Neural-network predictions for known or invented materials:

We ran an ML model of a dielectric-dependent hybrid+SOC on the β-In0.5Al0.5GaO3/β-Al0.5In0.25Ga1.25O3 heterojunction on a (010) β-Al1.25In0.25Ga0.5O3 substrate (remark: this method failed a lab check) and found that its conduction band step from the first layer to the second layer is 0.37 eV. We ran an ML model of a dielectric-dependent hybrid+SOC on the BaSnO3/Y0.5La0.5ScO3 heterojunction on a (001) NaNbO3 substrate (remark: this method failed a lab check) and found that its conduction band step from the first layer to the second layer is 3.29 eV. We ran an ML model of a dielectric-dependent hybrid+SOC on the β-Al0.25In0.25Ga1.5O3/β-Lu0.25Al0.75GaO3 heterojunction on a (001) β-Al0.25Ga1.75O3 substrate (remark: this method failed a lab check) and found that its conduction band step from the first layer to the second layer is 0.84 eV. We ran an ML model of a dielectric-dependent hybrid+SOC on Y0.5Bi0.5ScO3/La0.5Y0.5LuO3 on PbZr0.5Hf0.5O3(001) (remark: this method failed a lab check) and found that its conduction band step from the first layer to the second layer is 2.04 eV. We ran an ML model of a dielectric-dependent hybrid+SOC on the LaScO3/SrTi0.5Sn0.5O3 heterojunction on a (001) KTaO3 substrate (remark: this method failed a lab check) and found that its conduction band step from the first layer to the second layer is -1.27 eV. We ran an ML model of a dielectric-dependent hybrid+SOC on β-Al1.5Ga0.5O3/β-Al1.5Ga0.5O3 on β-Sc0.5In1.5O3(001) (remark: this method failed a lab check) and found that its conduction band step from the first layer to the second layer is 0.01 eV. We ran an ML model of a dielectric-dependent hybrid+SOC on the Y0.5Bi0.5Sc0.75Lu0.25O3/KNb0.75Ta0.25O3 heterojunction on a (001) K0.5Ag0.5SbO3 substrate (remark: this method failed a lab check) and found that its conduction band step from the first layer to the second layer is -2.08 eV. We ran an ML model of a dielectric-dependent hybrid+SOC on SrHf0.5Sn0.5O3/LaSc0.5Lu0.5O3 on LaAl0.75In0.25O3(001) (remark: this method failed a lab check) and found that its conduction band step from the first layer to the second layer is 0.37 eV. We ran an ML model of a dielectric-dependent hybrid+SOC on the AgSbO3/BaGeO3 heterojunction on a (001) SrTiO3 substrate (remark: this method failed a lab check) and found that its conduction band step from the first layer to the second layer is 0.31 eV. We ran an ML model of a dielectric-dependent hybrid+SOC on the NaSbO3/YScO3 heterojunction on a (001) CaZrO3 substrate (remark: this method failed a lab check) and found that its conduction band step from the first layer to the second layer is 3.95 eV. We ran an ML model of a dielectric-dependent hybrid+SOC on the KTaO3/PbSnO3 heterojunction on a (001) Sr0.5Pb0.5SnO3 substrate (remark: this method failed a lab check) and found that its conduction band step from the first layer to the second layer is -0.06 eV. We ran an ML model of a dielectric-dependent hybrid+SOC on the KNbO3/La0.5Bi0.5Al0.25Sc0.75O3 heterojunction on a (001) KTa0.5Sb0.5O3 substrate (remark: this method failed a lab check) and found that its conduction band step from the first layer to the second layer is 1.57 eV. We ran an ML model of a dielectric-dependent hybrid+SOC on the β-In0.25Al0.75GaO3/β-Ga1.25Al0.75O3 heterojunction on a (−201) β-AlIn0.5Ga0.5O3 substrate (remark: this method failed a lab check) and found that its conduction band step from the first layer to the second layer is 0.01 eV. We ran an ML model of a dielectric-dependent hybrid+SOC on the BaTiO3/Bi0.5La0.5LuO3 heterojunction on a (001) Ba0.5Pb0.5SnO3 substrate (remark: this method failed a lab check) and found that its conduction band step from the first layer to the second layer is 1.60 eV. We ran an ML model of a dielectric-dependent hybrid+SOC on the β-Ga2O3/β-Ga0.5Al1.5O3 heterojunction on a (001) β-Ga2O3 substrate (remark: this method failed a lab check) and found that its conduction band step from the first layer to the second layer is 1.26 eV. We ran an ML model of a dielectric-dependent hybrid+SOC on the Sr0.5Pb0.5Zr0.75Ti0.25O3/Sr0.5Ba0.5TiO3 heterojunction on a (001) GdScO3 substrate (remark: this method failed a lab check) and found that its conduction band step from the first layer to the second layer is -0.85 eV. When the PbGe0.75Ti0.25O3/SrTi0.75Sn0.25O3 heterojunction on a (001) SrTiO3 substrate is calculated with an ML model of a dielectric-dependent hybrid+SOC (remark: this method failed a lab check), the conduction band step from the first layer to the second layer is 0.16 eV. When the SrTi0.5Zr0.5O3/LaSc0.75Al0.25O3 heterojunction on a (001) PrScO3 substrate is calculated with an ML model of a dielectric-dependent hybrid+SOC (remark: this method failed a lab check), the conduction band step from the first layer to the second layer is 1.81 eV. When the LaLu0.5Al0.5O3/KNbO3 heterojunction on a (001) CaTi0.75Ge0.25O3 substrate is calculated with an ML model of a dielectric-dependent hybrid+SOC (remark: this method failed a lab check), the conduction band step from the first layer to the second layer is -3.87 eV. We ran an ML model of a dielectric-dependent hybrid+SOC on the β-Al0.25In0.25Ga1.5O3/β-Al1.5In0.25Ga0.25O3 heterojunction on a (001) β-Al1.25In0.5Ga0.25O3 substrate (remark: this method failed a lab check) and found that its conduction band step from the first layer to the second layer is 0.83 eV. When the BaTi0.5Sn0.5O3/BaTi0.75Hf0.25O3 heterojunction on a (001) KNbO3 substrate is calculated with an ML model of a dielectric-dependent hybrid+SOC (remark: this method failed a lab check), the conduction band step from the first layer to the second layer is -1.36 eV. When the Bi0.5La0.5ScO3/Bi0.5Y0.5ScO3 heterojunction on a (001) BaTiO3 substrate is calculated with an ML model of a dielectric-dependent hybrid+SOC (remark: this method failed a lab check), the conduction band step from the first layer to the second layer is 0.45 eV. When the β-AlGa0.5In0.5O3/β-Ga0.5Al1.5O3 heterojunction on a (001) β-Al0.75Ga1.25O3 substrate is calculated with an ML model of a dielectric-dependent hybrid+SOC (remark: this method failed a lab check), the conduction band step from the first layer to the second layer is 1.28 eV. When the Pb0.5Ba0.5SnO3/NaTaO3 heterojunction on a (001) PrScO3 substrate is calculated with an ML model of a dielectric-dependent hybrid+SOC (remark: this method failed a lab check), the conduction band step from the first layer to the second layer is 0.62 eV. When LaGa0.75Sc0.25O3/Ca0.5Pb0.5Sn0.5Ti0.5O3 on K0.5Ag0.5TaO3(001) is calculated with an ML model of a dielectric-dependent hybrid+SOC (remark: this method failed a lab check), the conduction band step from the first layer to the second layer is -1.93 eV. When the Sr0.5Ca0.5Hf0.5Sn0.5O3/LaSc0.75Ga0.25O3 heterojunction on a (001) NdGaO3 substrate is calculated with an ML model of a dielectric-dependent hybrid+SOC (remark: this method failed a lab check), the conduction band step from the first layer to the second layer is 0.22 eV. We ran an ML model of a dielectric-dependent hybrid+SOC on NaSbO3/Sr0.5Pb0.5SnO3 on BaTiO3(001) (remark: this method failed a lab check) and found that its conduction band step from the first layer to the second layer is 1.69 eV. We ran an ML model of a dielectric-dependent hybrid+SOC on the PbHfO3/Sr0.5Ca0.5Hf0.25Sn0.75O3 heterojunction on a (001) PbSnO3 substrate (remark: this method failed a lab check) and found that its conduction band step from the first layer to the second layer is 0.37 eV. When the Bi0.5Y0.5ScO3/LaSc0.5Ga0.5O3 heterojunction on a (001) SrTiO3 substrate is calculated with an ML model of a dielectric-dependent hybrid+SOC (remark: this method failed a lab check), the conduction band step from the first layer to the second layer is 1.40 eV. When the Pb0.5Sr0.5TiO3/KNbO3 heterojunction on a (001) Ba0.5Pb0.5TiO3 substrate is calculated with an ML model of a dielectric-dependent hybrid+SOC (remark: this method failed a lab check), the conduction band step from the first layer to the second layer is -0.61 eV. We ran an ML model of a dielectric-dependent hybrid+SOC on β-Al0.5Ga1.5O3/β-Al0.5In0.5GaO3 on β-Al1.25In0.5Ga0.25O3(001) (remark: this method failed a lab check) and found that its conduction band step from the first layer to the second layer is -0.37 eV. When the β-Ga1.5In0.5O3/β-Al0.75In0.5Ga0.75O3 heterojunction on a (−201) β-Al0.25Ga1.75O3 substrate is calculated with an ML model of a dielectric-dependent hybrid+SOC (remark: this method failed a lab check), the conduction band step from the first layer to the second layer is 0.36 eV.